According to ML-r2SCAN, a dilute Ag solute in Ti (Im-3m) has a heat of solution from its element of 0.20 eV.
At the ML-r2SCAN level, the Li2SiB3 (01-18) surface (No. 166) shows an ionization energy of 3.72 eV.